At the ML-r²SCAN level, Al6Ga7 [Cmcm] shows an electronic density of states N(EF) with SO coupling of 0.363 per eV per atom.
According to ML-r²SCAN, Hf2Zr12Ga4Fe9Pt15 [P2/m] has a ρ0 × λ of 28.1 ×10⁻¹⁶ Ω m².
According to ML-r²SCAN, Pt3Cu2Au2 [C2/m] has a plasma frequency along the direction where it is highest of 5.40 eV.
According to ML-r²SCAN, Pd8Sn2Se [C2/m] has an atomization energy per atom with SOC of 4.13 eV/atom.
According to ML-r²SCAN, BaMgAgGa2 [Imm2] has a plasma frequency along the direction where it is highest of 4.59 eV.
At the ML-r²SCAN+rVV10 level, CrPtSe4 [C2/m] shows a ΘD of 201 K.
According to ML-r²SCAN+rVV10, amorphous scandium lanthanum magnesium oxynitride (La/(Sc+La+Mg) = 0.3, Mg/(Sc+La+Mg) = 0.02, N/(N+O) = 0.15) (remark: a learned potential made the glass) has an average bond length of 2.235 angstrom.
At the ML-r²SCAN+rVV10 with HSE06 band edges level, the point defect Ba_{Au} in Na2AuSb [Cmcm] (at the defect's most favorable μ limit) (remark: further charges may be stable) shows a formation energy (charge +1, Fermi level at VBM) of 1.77 eV.